# Output of a DFT surrogate

Calculations on UCsLiCl6 [No. 149] with ML-r²SCAN+rVV10 yield an electron band mass of 32 m_0. Calculations on the Ga0.375Al0.625As/In0.4375Al0.375Ga0.1875As heterojunction on a (001) GaAs substrate with ML-HSE06+SOC (remark: this method failed a lab check) yield a VBM of Al0.625Ga0.375As relative to In0.4375Al0.375Ga0.1875As of -0.29 eV. Calculations on a substitutional chromium impurity at the germanium site in GeI4O12 [No. 2] with ML-r²SCAN+rVV10 with HSE06 band edges (remark: further charges may be stable) yield an ε(0/+) − E_v of 1.22 eV. Calculations on the Si0.7La0.3O1.85–MoS2 monolayer interface with ML-r²SCAN with hybrid band edges (remark: a learned potential made the glass; this method failed a lab check) yield a conduction band offset (Si0.7La0.3O1.85 minus MoS2) of 3.09 eV. With ML-DFT-r2SCAN, we obtain for TiTe4 [P4/mcc] an estimated energy band gap of 0.00 eV. Calculations on RhHgRbF6 [No. 149] with ML-DFT-r2SCAN yield a hole mass of 29.3 m_0. Calculations on GaCoO3 [No. 10] with ML-r²SCAN+U yield a high-frequency dielectric constant ε_∞ of 5.37. Calculations on BaPt3Ga5 [P-3m1] with ML-DFT-r2SCAN yield a compression modulus of 85 GPa. Calculations on InTi8 [No. 139] with ML-DFT-r2SCAN yield a compression modulus of 106 GPa. Calculations on HfC deposited on Si(111), with segregated Ba with ML-DFT-r2SCAN yield an interface energy per unit area of 0.87 J m⁻². Calculations on Cd2Si3SnSe4S6 [No. 186] with ML-DFT-r2SCAN yield a hole mass of 2.02 m_0. Calculations on Zn2CdMg2Se5 [No. 119] (300 K) with ML-r²SCAN+rVV10 yield a lattice thermal conductivity without isotope scattering of 7.0 W/mK. With an ML model of a dielectric-dependent hybrid+SOC, we obtain for SrHfO3/Ba0.5Pb0.5TiO3 on SrTiO3(001) (remark: this method failed a lab check) a CBM of Ba0.5Pb0.5TiO3 relative to SrHfO3 of -2.44 eV. With ML-DFT-r2SCAN, we obtain for the Hf3Sc–SiO2 interface (remark: a learned potential made the glass) an unrelaxed work of adhesion of 3.54 J m⁻². Calculations on interstitial Sc in Bi2Ti4O11 [C2/c] (in the growth that favours it most) with ML-r²SCAN with HSE06 band edges (remark: further charges may be stable) yield an E_form (E_F at midgap) of 0.50 eV. With ML-DFT-r2SCAN, we obtain for Mo2TiB(116) surface [No. 119] a work function φ of 4.15 eV.